Machine-learning estimates, not calculations

When Cd-site Ta with an adjacent Cd vacancy in the -2 charge state in CdTe (zinc-blende) is calculated with ML-estimated HSE06, the activation energy for migration is 1.5 eV.

When interstitial Hf [+2] in Ge (diamond-cubic) is calculated with ML-r2SCAN, the migration enthalpy is 1.7 eV.

When gold migration by the vacancy mechanism in Si (Fd-3m) (diamond-cubic, on Si's site, paired with a vacancy of Si, charge -1) is calculated with surrogate r2SCAN, the rate-limiting migration barrier is 1.46 eV.

When the W_In-V_In pair carrying total charge 0 in In2O3 (bixbyite) is calculated with ML-estimated r2SCAN, the migration energy is 3.31 eV.

We ran ML-estimated r2SCAN on the -2 state of vacancy-mediated Sr_Mg (V_Mg partner) in MgO (rock-salt) and found that its migration barrier is 2.53 eV.

We ran ML-estimated r2SCAN on Ta in interstitial configuration in charge state 0 in AlAs (zinc-blende) and found that its migration barrier is 1.72 eV.

We ran surrogate r²SCAN on vanadium diffusing interstitially in hexagonal lanthana (P-3m1, No. 164) (q = +1) and found that its migration barrier is 1.27 eV.

When Sb(i)(+1) in Cu2O (Pn-3m) (cuprite) is calculated with ML-r2SCAN, the migration barrier is 0.6 eV.

When vacancy-mediated Re_Zr (V_Zr partner) in charge state -1 in ZrO2 (P21/c) (monoclinic) is calculated with ML-predicted HSE06, the migration barrier is 3.44 eV.

We ran ML-r2SCAN on Ag atom at an interstitial site, q = +2 in ZrSiO4 (zircon-type) and found that its migration barrier is 0.31 eV.

We ran ML-estimated r2SCAN on the +2 state of Cu atom at an interstitial site in InP (F-43m) (zinc-blende) and found that its migration energy is 0.71 eV.

We ran ML-r2SCAN on Mn atom at an interstitial site, q = 0 in zinc-blende ZnTe and found that its migration barrier is 0.32 eV.

When the 0 state of Mg interstitial in α-quartz SiO2 is calculated with surrogate HSE06, the migration barrier is 0.64 eV.

We ran ML-predicted r2SCAN on Se interstitial carrying total charge 0 in YF3 (Pnma) (orthorhombic) and found that its migration barrier is 0.64 eV.

When Se hopping via vacancies in CoSi2 (Fm-3m) (fluorite-type, on Co's site, paired with a vacancy of Co) is calculated with ML-r2SCAN, the long-range migration barrier is 3.21 eV.

We ran surrogate r2SCAN on substitutional W on the Ni sublattice diffusing with a Ni vacancy in NiSi2 (fluorite-type) and found that its activation energy for migration is 3.11 eV.

When the -2 state of the Re_Ga-V_Ga pair in β-Ga2O3 is calculated with ML-r2SCAN, the migration barrier is 2.69 eV.

We ran ML-predicted r2SCAN on the K_Co–V_Co complex in hcp Co and found that its migration energy is 1.53 eV.

We ran ML-estimated r2SCAN on P atom at an interstitial site, q = +3 in TiO2 (P42/mnm) (rutile) and found that its migration enthalpy is 1.27 eV.

When Zr_B + V_B complex, q = -1 in zinc-blende BAs is calculated with ML-predicted r2SCAN, the energy barrier for diffusion (excluding formation) is 3.69 eV.

When the -4 state of Cd_C + V_C complex in SiC (P63mc) (4H) is calculated with estimated r2SCAN, the rate-limiting migration barrier is 4.2 eV.

When vacancy-mediated F diffusion in Ru (P63/mmc) (hcp, on Ru's site, paired with a vacancy of Ru) is calculated with surrogate r2SCAN, the rate-limiting migration barrier is 1.49 eV.

When Y migration by the interstitial mechanism in SnO (P4/nmm) (tetragonal, charge +3) is calculated with estimated r2SCAN, the migration barrier is 0.98 eV.

We ran ML-estimated r2SCAN on interstitial N atoms carrying total charge -1 in Y2O3 (Ia-3) (bixbyite) and found that its migration energy is 1.6 eV.